Estimates for ideal, clean interfaces

1. Fm-3m Mg2Ge(110) on Fm-3m Mg2Si(110): estimated r²SCAN+rVV10 work of separation per unit area 2.04 J/m2
2. I-42d MgGeAs2(001) on P63/mmc AgAlO2(10-10): estimated r²SCAN+rVV10 work of separation per unit area 1.09 J/m2
3. I4/mcm Mo$_2$B (001)/Fm$\bar{3}$m BaO (100): estimated r²SCAN+rVV10 (remark: this method failed a lab check: work of separation) work of separation per unit area 1.45 J/m2
4. Cmcm ScGe (111)/P4/nmm BaHCl (001): estimated r²SCAN+rVV10 (remark: this method failed a lab check: work of separation) work of separation per unit area 0.55 J/m2
5. Fm$\bar{3}$m GeTe (111)/Fd$\bar{3}$m ZnAl$_2$S$_4$ (111): estimated r²SCAN+rVV10 work of separation per unit area 0.91 J/m2
6. P6$_3$/mmc AgAlO$_2$ (10$\bar{1}$0)/Fm$\bar{3}$m SrF$_2$ (110): estimated r²SCAN+rVV10 work of separation per unit area 0.64 J/m2
7. P6/mmm FeSn(0001) on Fm-3m InTe(111): estimated r²SCAN+rVV10 work of separation per unit area 1.24 J/m2
8. P63/mcm Ti5Si3(10-10) on P63/mmc V2AlC(0001): estimated r²SCAN+rVV10 work of separation per unit area 5.01 J/m2
9. Co (0001)–CaSnO$_3$ (001) (orthorhombic perovskite type) interface: estimated r²SCAN+rVV10 (remark: this method failed a lab check: a work of adhesion's change between two substrates) interface separation energy 2.11 J/m2
10. Pm-3m FeRh(110) on P2/c Lu2WO6(101): estimated r²SCAN+rVV10 (remark: this method failed a lab check: work of separation) work of separation per unit area 1.69 J/m2
11. P42/nmc HfO2(001) on Fm-3m ThO2(111): estimated r²SCAN+rVV10 work of separation per unit area 1.58 J/m2
12. Cmcm VB (010)/I4/mmm In (001): estimated r²SCAN+rVV10 work of separation per unit area 3 J/m2
13. Pmmn RuB$_2$ (110)/P6$_3$/mmc GaSe (0001): estimated r²SCAN+rVV10 (remark: this method failed a lab check: work of separation) work of separation per unit area 0.38 J/m2
14. P$\bar{3}$m1 TiTe$_2$ (0001)/Fm$\bar{3}$m Ag (111): estimated r²SCAN+rVV10 work of separation per unit area 1 J/m2
15. Fm$\bar{3}$m PbF$_2$ (110)/F$\bar{4}$3m ZnTe (110): estimated r²SCAN+rVV10 work of separation per unit area 0.64 J/m2
16. Fd$\bar{3}$m ZrW$_2$ (110)/I4/mmm WSi$_2$ (101): estimated r²SCAN+rVV10 work of separation per unit area 4.79 J/m2
17. Pm$\bar{3}$m HoHg (100)/Fm$\bar{3}$m MgS (100): estimated r²SCAN+rVV10 (remark: this method failed a lab check: work of separation) work of separation per unit area 1.58 J/m2
18. Cmcm ZrTe$_5$ (021)/Fm$\bar{3}$m KBr (110): estimated r²SCAN+rVV10 (remark: this method failed a lab check: work of separation) work of separation per unit area 0.18 J/m2
19. Pmmn Cu$_3$Sn (100)/P4/mmm PdHg (101): estimated r²SCAN+rVV10 work of separation per unit area 2.18 J/m2
20. P4/nmm PaAs$_2$ (001)/P6$_3$/mmc Al$_5$C$_3$N (0001): estimated r²SCAN+rVV10 (remark: this method failed a lab check: work of separation) work of separation per unit area 0.57 J/m2
21. Fm-3m MnS(100) on I-42d CuAlS2(101): estimated r²SCAN+rVV10 work of separation per unit area 0.56 J/m2
22. Im$\bar{3}$m Ta (100)/P$\bar{3}$m1 CaCd$_2$As$_2$ (10$\bar{1}$1): estimated r²SCAN+rVV10 (remark: this method failed a lab check: work of separation) work of separation per unit area 2.19 J/m2
23. R-3 MnTiO3(01-12) on R-3m CdCN2(01-12): estimated r²SCAN+rVV10 work of separation per unit area 1.03 J/m2
24. P4$_2$/mnm CoGa$_3$ (100)/Pnma BaCeO$_3$ (010): estimated r²SCAN+rVV10 (remark: this method failed a lab check: work of separation) work of separation per unit area 1.42 J/m2